# Values estimated by a neural network for real and hypothetical materials

Within an ML model of a dielectric-dependent hybrid + spin-orbit coupling, the interface of SrHf₀.₅Ti₀.₅O₃ with KTa₀.₅Sb₀.₅O₃, pseudomorphic on KTaO₃(001) (remark: this method failed a lab check) is found to have a valence band offset (SrHf₀.₅Ti₀.₅O₃ relative to KTa₀.₅Sb₀.₅O₃) of 0.36 eV.